- SnIn2I4 (space group P42/mbc), (110) surface: ML-DFT (r2SCAN) IP 5.19 eV
- P–Si–Zr–O glass (16.5 at.% P, 9.8 at.% Si, 4.3 at.% Zr and 69.4 at.% O): ML-r2SCAN+rVV10 (remark: a learned potential made the glass) mass density (ρ) 2.76 g cm⁻³
- NiIn₂O₄ (space group Imma, #74), (110) surface plane: an ML model of the study of adsorption in HSE06 (starting from r2SCAN+rVV10's structures) ΔE_S* (HSE06) 0.32 eV
- Y₄MnSe₇ (space group Cm, #8): ML-r2SCAN and r2SCAN+rVV10 static dielectric constant ε_0 26.9